Machine-learning estimates for materials that may not exist (not calculations):

* α-B<sub>6</sub>O(01-12)/tetragonal ZnSnP<sub>2</sub>(110) heterojunction: ML-r²SCAN+rVV10 with HSE06 band edges valence band offset (B<sub>6</sub>O relative to ZnSnP<sub>2</sub>) -0.72 eV
* orthorhombic SrZrO<sub>3</sub>(001)/pyrochlore Ca<sub>2</sub>Nb<sub>2</sub>O<sub>7</sub>(110) heterojunction: ML-r²SCAN+rVV10 with HSE06 band edges valence band offset (SrZrO<sub>3</sub> relative to Ca<sub>2</sub>Nb<sub>2</sub>O<sub>7</sub>) -1.11 eV